Estimates for ideal, clean interfaces

{"formula": "CoSi(110) on TiSe₂(0001)", "xc": "ML-r²SCAN+rVV10", "work of separation [J/m²]": 0.67}
{"formula": "interface between Sb(0001) and Zr-terminated Zr₂SnC(0001)", "xc": "ML-r²SCAN+rVV10", "remark": "this method has passed no lab check, and failed one on pairs that react", "work of separation [J/m²]": 2.79}
{"formula": "Cu(100) on Nb₅Se₄(110)", "xc": "ML-r²SCAN+rVV10", "work of separation [J/m²]": 1.69}
{"formula": "interface between Pd(111) and LaInO₃(010)", "xc": "ML-r²SCAN+rVV10", "remark": "this method failed a lab check: a work of adhesion's change between two substrates", "work of separation [J/m²]": 1.96}
{"formula": "Pm-3n V3Ge(100) on P-6m2 NbN(10-10)", "xc": "ML-r²SCAN+rVV10", "work of separation [J/m²]": 3.14}
{"formula": "Fm-3m CoSi2(110) on P-3m1 Ti2O(01-11)", "xc": "ML-r²SCAN+rVV10", "work of separation [J/m²]": 3.46}
{"formula": "Fd-3m LaPt2(100) on Pm-3m HoHg(100)", "xc": "ML-r²SCAN+rVV10", "work of separation [J/m²]": 3.16}
{"formula": "δ-NbN(100) on AlB₂(10-12)", "xc": "ML-r²SCAN+rVV10", "work of separation [J/m²]": 2.95}